These notes report only estimates from a machine-learned model of what the named methods would give, not calculations or measurements. Some random noise has been added.

The value we adopt for the ML-HSE06 interstitial detachment energy (cost of moving the added interstitial far from the cluster, all species neutral) of silicon containing a single Ti interstitial attached to a monovacancy with two Al substituted in its first shell is 1.9 eV.
The ML-HSE06 data give the defect-defect binding energy for Ru substituting for Ge and the Co_i defect in adjacent positions in the SiGe, ordered as zinc blende (the real alloy is random) lattice (remark: all defects neutral) as 1.64 eV.
If you need the pair binding energy (neutral charge states, negative if unbound) for the nearest-neighbour configuration of Zn on the Ge sublattice and Co on the Ge sublattice in Ge (Fd-3m), ML-HSE06 gives 0.3 eV.
In the case of the vacancy-centred PSbV cluster in germanium (remark: all defects neutral), the total cluster binding energy from ML-HSE06 is 2.79 eV.
As for Zn at an interstitial site next to an interstitial Zn atom in SiGe, ordered as zinc blende (the real alloy is random), the neutral-pair binding energy with ML-HSE06 comes out at 0.8 eV.
